Estimates for ideal, clean interfaces

* P4/mmm MnPt(110) on P6/mmm NbB2(0001): ML-estimated r²SCAN+rVV10 work of separation 4.55 J/m²